A fitted model's guesses for possibly hypothetical materials (not calculations).

ML-DFT (r2SCAN) run on CuTb3SiSe7 (P63, hexagonal), temperature: 300 finished: mean lattice thermal conductivity with one isotope of each element at 300 K by the Boltzmann equation in r2SCAN = 1.32 W/(m K)
ML-DFT (r2SCAN) run on Au3Ac3As4 (I-43d, cubic), T/K = 300 finished: isotopically pure lattice thermal conductivity = 0.94 W/(m K)
ML-DFT (r2SCAN) run on Sn6Zn7Rb4Sb10 (R3c, rhombohedral), temperature: 300 finished: mean lattice thermal conductivity with one isotope of each element at 300 K by the Boltzmann equation in r2SCAN = 0.55 W/(m K)
ML-r2SCAN+U run on BaFeS2O8 (P-1, triclinic), T/K = 300 finished: isotopically pure lattice thermal conductivity = 1.51 W/(m K)
ML-DFT (r2SCAN) run on PbIrRbH6 (P3m1, trigonal), T/K = 300 finished: isotopically pure lattice thermal conductivity = 2.40 W/(m K)
ML-r2SCAN+U run on FeV2O5 (C2/c), at 300 K finished: isotopically pure lattice thermal conductivity = 5.7 W/(m K)
ML-DFT (r2SCAN) run on Ag3PTe4 (Pmn21) finished: mean lattice thermal conductivity with one isotope of each element at 300 K by the Boltzmann equation in r2SCAN = 0.40 W/(m K)
ML-DFT (r2SCAN) run on KSrBa2B2O6F (P-31c, trigonal), T/K = 300 finished: isotopically pure lattice thermal conductivity = 1.13 W/(m K)
ML-r2SCAN+rVV10 run on AgAcCaP5N (P21/c, monoclinic) finished: mean lattice thermal conductivity with one isotope of each element at 300 K by the Boltzmann equation in r2SCAN = 1.67 W/(m K)
ML-r2SCAN+U run on NaMn2FeO6 (P63/mcm), at 300 K finished: isotopically pure lattice thermal conductivity = 13.9 W/(m K)
ML-DFT (r2SCAN) run on AlLaZnO4 (I4mm, tetragonal), T/K = 300 finished: isotopically pure lattice thermal conductivity = 5.2 W/(m K)
ML-DFT (r2SCAN) run on AlInAg2SeS3 (P1, triclinic) finished: mean lattice thermal conductivity with one isotope of each element at 300 K by the Boltzmann equation in r2SCAN = 0.65 W/(m K)
ML-DFT (r2SCAN) run on Rb3Tb2CeZn2Te6S2 (Cmm2), at 300 K finished: isotopically pure lattice thermal conductivity = 0.96 W/(m K)
ML-r2SCAN+rVV10 run on MgScZn5InSe9 (P-1) finished: mean lattice thermal conductivity with one isotope of each element at 300 K by the Boltzmann equation in r2SCAN = 4.1 W/(m K)
ML-DFT (r2SCAN) run on Ga4MgGeP6 (P-1, triclinic), T/K = 300 finished: isotopically pure lattice thermal conductivity = 32.0 W/(m K)
ML-r2SCAN+U run on RbFeTe2O8 (P-3, trigonal), T/K = 300 finished: isotopically pure lattice thermal conductivity = 1.75 W/(m K)